A fitted model's guesses for known or invented materials (not first-principles results)

With ML-r2SCAN+rVV10 with HSE06 band edges, we obtain for Cu₃Au (100)/CdO (100) (remark: this method failed a lab check) a φ_Bn of -0.92 eV.
With ML-r2SCAN, we obtain for Bi2MoSbO8 (Cmmm) (at 300 K) a κ_lat without phonon-isotope scattering of 5.5 W/m-K.
Calculations on rhombohedral Sb2 Sr1 Y1 (R3̄m) with ML-r2SCAN+rVV10 yield a K_0 of 46.8 GPa.
With ML-r2SCAN+rVV10 with HSE06 band edges, we obtain for the ZnSe (110)/SnO₂ (101) heterojunction a hole barrier from ZnSe into SnO₂ of 2.10 eV.
Calculations on GeCrTi(PO4)3 (R3c) with ML-r2SCAN+U yield an electron band mass of 17.1 m_e.
Calculations on the (103) surface of tetragonal Ca1 Ni2 Si2 (I4/mmm) with ML-RPBE yield an E_ads(H) from RPBE of -0.25 eV.
With ML-r2SCAN, we obtain for tetragonal In1 Mg4 Pt5 (P4/mmm) a K_0 of 141 GPa.
With ML-r2SCAN, we obtain for orthorhombic Mn1 Nb1 V1 (Pmc2₁) a direction-averaged coefficient of linear thermal expansion (CLTE) at 300 K of 8.1 ppm/K.
Calculations on Li on Mg's site in MgBe2S3 (Cc) with an ML model of the study of a defect (r2SCAN, against HSE06's band edges) (remark: further charges may be stable) yield a defect formation energy at mid-gap under the most favorable growth conditions of -0.22 eV.
With ML-r2SCAN, we obtain for tetragonal Ge3 Li1 Ti2 (P4/mmm) a shear modulus of elasticity of 54 GPa.
Calculations on a-Zr₀.₄₉Ti₀.₃₇La₀.₁₄O₁.₉₃ with ML-r2SCAN+rVV10 (remark: a learned potential made the glass) yield a gravimetric density of 5.11 g/cm^3.
With ML-r2SCAN+rVV10, we obtain for the (001) surface of scheelite-type NaNdMo₂O₈ a surface formation energy of 0.72 J/m².
With ML-r2SCAN, we obtain for monoclinic Cu1 Hg3 La2 (Cm) a predicted bandgap of 0.00 eV.
With ML-r2SCAN, we obtain for orthorhombic La1 Rh3 (Imm2) a Drude plasma energy ħΩ_p of 3.53 eV.
Calculations on Ni₂Si (001)/polar orthorhombic ZrO₂ (110), fit 3 with ML-r2SCAN+rVV10 with HSE06 band edges (remark: this method failed a lab check) yield a φ_Bn of 1.58 eV.
With ML-r2SCAN+rVV10, we obtain for Cs2PtGe3 (P-62m) a predicted bandgap of 0.00 eV.